compound  symmetry  system  method  total energy change on exchanging the positions of two nearby atoms [eV]
Ge2TaO6  P-31m  Ge–Ta exchange defect, charge: 0  ML-r²SCAN  0.62